Machine-learning estimates, not calculations

{"formula": "P6/mmm FeSn(0001) on Fm-3m HfB12(111)", "xc": "ML-estimated r²SCAN+rVV10", "ideal work of separation [J/m²]": 5.06}
{"formula": "hexagonal CoSn(0001)/cubic InAs(100)", "xc": "ML-estimated r²SCAN+rVV10", "remark": "this method failed a lab check: work of separation", "ideal work of separation [J/m²]": 2.43}
{"formula": "tetragonal Mo₂N(001)/tetragonal CdZnTe₂(100) [zincblende (110)]", "xc": "ML-estimated r²SCAN+rVV10", "remark": "this method failed a lab check: work of separation", "ideal work of separation [J/m²]": 1.55}
{"formula": "orthorhombic Nb₃B₄(001)/tetragonal Sr₂Nb₅O₉(001)", "xc": "ML-estimated r²SCAN+rVV10", "ideal work of separation [J/m²]": 2.2}
{"formula": "hexagonal HfB₂(0001)/hexagonal Tm(0001)", "xc": "ML-estimated r²SCAN+rVV10", "ideal work of separation [J/m²]": 5.1}
{"formula": "monoclinic CoGe(110)/hexagonal MoS₂(0001)", "xc": "ML-estimated r²SCAN+rVV10", "remark": "this method failed a lab check: work of separation", "ideal work of separation [J/m²]": 0.82}
{"formula": "P21/m TaSe3(10-1) on Pnma Ir2Si(001)", "xc": "ML-estimated r²SCAN+rVV10", "ideal work of separation [J/m²]": 1.04}
{"formula": "tetragonal MoSi₂(110)/cubic Nb₃Te(100)", "xc": "ML-estimated r²SCAN+rVV10", "ideal work of separation [J/m²]": 3.47}
{"formula": "Pmc21 InGaN2(010) [wurtzite (10-10)] on Pmc21 AlInN2(110) [wurtzite (10-10)]", "xc": "ML-estimated r²SCAN+rVV10", "ideal work of separation [J/m²]": 3.9}
{"formula": "tetragonal Pd₄Se(001)/cubic ZrN(100)", "xc": "ML-estimated r²SCAN+rVV10", "ideal work of separation [J/m²]": 2.89}
{"formula": "orthorhombic Cu₂SnTe₃(010)/orthorhombic Y₃Ge₅(010)", "xc": "ML-estimated r²SCAN+rVV10", "ideal work of separation [J/m²]": 1.05}
{"formula": "orthorhombic NiSb₂(101)/cubic TaN(100)", "xc": "ML-estimated r²SCAN+rVV10", "ideal work of separation [J/m²]": 1.62}
{"formula": "Cmcm VB(010) on I4/mmm SrGa4(112)", "xc": "ML-estimated r²SCAN+rVV10", "ideal work of separation [J/m²]": 3.25}
{"formula": "orthorhombic W₂C(010)/orthorhombic ZnO₂H₂(001)", "xc": "ML-estimated r²SCAN+rVV10", "remark": "this method failed a lab check: work of separation", "ideal work of separation [J/m²]": 2.37}
{"formula": "orthorhombic SrNbO₃(010)/TiO₂(100) [P4₂/mnm]", "xc": "ML-estimated r²SCAN+rVV10", "remark": "this method failed a lab check: work of separation", "ideal work of separation [J/m²]": 1.6}
{"formula": "orthorhombic Nb₃B₄(101)/cubic YAg(110)", "xc": "ML-estimated r²SCAN+rVV10", "ideal work of separation [J/m²]": 3.38}